formula  functional  remark  valence offset (film less substrate) [eV]
orthorhombic K$_{2}$S$_{3}$(100) covered by hexagonal GaN(11$\bar{2}$0)  ML-r²SCAN+rVV10 with HSE06 band edges  -  -0.8
tetragonal AlInP$_{2}$(100) [zincblende (110)] covered by TiO$_{2}$(100) [P4$_{2}$/mnm]  ML-r²SCAN+rVV10 with HSE06 band edges  -  -2.4
rhombohedral NaRhO$_{2}$(10$\bar{1}$4) covered by cubic BaF$_{2}$(110)  ML-r²SCAN+rVV10 with HSE06 band edges  -  -4.5
cubic CdS(110) covered by monoclinic La$_{2}$Si$_{2}$O$_{7}$(011)  ML-r²SCAN+rVV10 with HSE06 band edges  -  -1.2
hexagonal CdSe(10$\bar{1}$0) covered by trigonal Te(10$\bar{1}$0)  ML-r²SCAN+rVV10 with HSE06 band edges  -  1.0
stannite Ag$_{2}$ZnSnS$_{4}$(103) covered by matlockite-type PbBrF(001)  ML-r²SCAN+rVV10 with HSE06 band edges  -  -1.6
cubic MgSe$_{2}$(110) covered by orthorhombic ScAlN$_{2}$(110) [wurtzite (10-10)]  ML-r²SCAN+rVV10 with HSE06 band edges  -  -0.6
cubic Xe(100) covered by rhombohedral RbSmSe$_{2}$(10$\bar{1}$4)  ML-r²SCAN+rVV10 with HSE06 band edges  4f levels left out  3.4
zircon-type TbAsO$_{4}$(100) covered by hexagonal GaN(0001)B  ML-r²SCAN+rVV10 with HSE06 band edges  4f levels left out  2.1
I41/amd BaCu2O2(001) on Fm-3m CrN(100)  ML-r²SCAN+rVV10 with HSE06 band edges  -  -1.1
cubic La$_{2}$O$_{3}$(110) covered by tetragonal MgAs$_{4}$(101)  ML-r²SCAN+rVV10 with HSE06 band edges  -  2.0
ferroelectric orthorhombic ZrO$_{2}$(100) covered by orthorhombic Ca$_{2}$Si(001), fit 4  ML-r²SCAN+rVV10 with HSE06 band edges  -  4.6